Surrogate-model predictions

With ML-estimated HSE, we obtain for a pair made of a Nb substitutional on Hf and the Fe interstitial in monoclinic HfO2 in No. 14 (remark: shallow levels aren't counted) a transition level above valence band (+4/+3) of 1.53 eV.

With estimated HSE, we obtain for a pair made of an As substitutional on C and a Te substitutional on Si in 4H-SiC in No. 186 (remark: shallow levels aren't counted) a transition level above valence band (+1/0) of 3.04 eV.

Calculations on a pair made of a Ga substitutional on Si and the Be interstitial in α-quartz SiO2 in No. 154 with estimated HSE (remark: shallow levels aren't counted) yield a transition level above valence band (+1/-1) of 6.12 eV.

With surrogate HSE, we obtain for As on O's site next to C on O's site in α-Al2O3 in R-3c (remark: shallow levels aren't counted) a transition level above valence band (-1/-2) of 5.57 eV.

Calculations on a pair made of a substitutional Ag dopant and a substitutional Ba dopant in diamond cubic Si with surrogate HSE yield a binding energy (positive if they attract) (Fermi level at the valence band's top) of 1.93 eV.

Calculations on Y on Ga's site next to Zn on Ga's site in wurtzite GaN in P63mc with estimated HSE yield a binding energy (positive if they attract) (Y_Ga(0) + Zn_Ga(0) → Y_Ga–Zn_Ga(0)) of 0.12 eV.

Calculations on a pair made of a B substitutional on Zr and an In substitutional on Zr in monoclinic ZrO2 in No. 14 with estimated HSE (remark: shallow levels aren't counted) yield a transition level above valence band (+2/+1) of 0.26 eV.

Calculations on a pair made of a Cd substitutional on Ga and a Li substitutional on Ga in beta-Ga2O3 with surrogate HSE (remark: shallow levels aren't counted) yield a transition level above valence band (-2/-3) of 2.29 eV.

Calculations on a pair made of a Ta substitutional on Ti and a native Ti interstitial in anatase (TiO2) with estimated HSE yield a binding energy (positive if they attract) (Ta_Ti(+1) + Ti_i(+2) → Ta_Ti–Ti_i(+3)) of -0.19 eV.

With ML-predicted HSE, we obtain for a pair made of a S substitutional on O and a Se substitutional on O in bixbyite In2O3 (remark: shallow levels aren't counted) a transition level above valence band (+2/0) of 1.76 eV.